Estimates, from a fitted model

# ML-estimated low-frequency dielectric constant; ML-estimated thermal conductivity [W/(m K)]; ML-estimated energy gap [electronvolts]; ML-estimated volume per atom [Å³]
Ca8Nb3Sn2Ga3O24 26.0, 1.94, 3.8, 11.80
GeAs4Pb2Se2S8 33.8, 0.60, 1.8, 24.1
Mg2CuGe2O7 8.6, 4.69, 3.3, 10.90
AuAlS2 9.7, 3.53, 2.9, 19.67
Al6In5As11 12.2, 7.7, 1.7, 24.8
HfBr3 7.9, 6.2, 1.1, 30.9
Ru0.8Y0.2O1.943 21.5, 5.3, 0.27, 11.06
EuYbO3 19.6, 4.25, 4.2, 13.99
FeBr3O9 8.7, 2.47, 2.5, 14.77
Ba2ZnSO6 13.5, 2.04, 5.5, 14.24
Ta2CuPbO8 27.7, 2.78, 1.7, 11.85
Cs2ZnO2 11.0, 1.05, 3.8, 23.0
TmTiTaO6 26.2, 2.26, 3.6, 11.83
BiTaNi2O6 29.6, 2.32, 2.4, 11.56
BaN 19.8, 1.80, 0.58, 25.2
Ca5Ta4O15 36.4, 1.84, 4.5, 12.55
K0.03Na0.97F 5.1, 11.2, 10.9, 12.73
LuRuO3 15.7, 4.01, 0.61, 11.22
CaSi2(GaO4)2 8.0, 2.83, 6.1, 13.21
Na2MoS2O9 7.0, 2.03, 3.4, 13.34
CoGd2SeO7 12.5, 2.32, 3.2, 12.57
Ca9AsP7O28 9.4, 1.86, 6.2, 12.71
VPS5 [P2_12_12_1] 7.5, 2.45, 1.4, 22.8
GaMnSe3 11.4, 2.18, 1.8, 23.7